Formula; Symmetry; System; Functional; Remark; Result
Sr6Ge3N4; Ccce, orthorhombic; (031) surface; ML-r²SCAN; -; vacuum work function 2.59 eV
orthorhombic InPO4(011) with a cubic LiF(100) overlayer; -; -; ML-r²SCAN+rVV10 with HSE06 band edges; -; valence band offset Ev(film) − Ev(substrate) -1.62 eV
Sn2Ag13; R32, rhombohedral; -; ML-r²SCAN; -; bare plasma frequency ωpl 5.71 eV
AlAgO2; P31m, trigonal; -; ML-r²SCAN; -; orientation-averaged linear expansion coefficient α(300 K) 6.9 ppm/K
TlNb6Ca3N4; P-3, trigonal; -; ML-r²SCAN; -; bare plasma frequency ωpl 2.69 eV
Au3PtZr4; Cm, monoclinic; (10-1) surface; ML-RPBE; -; RPBE adsorption energy of H -0.57 eV
MgBa2Si2O7; P-421m, tetragonal; Al_Mg center; ML-HSE06; further charges may be stable; (0/+1) donor level above the valence band 6.04 eV
BeCs2GeTe4; Cc, monoclinic; -; ML-HSE06; -; predicted bandgap energy 1.45 eV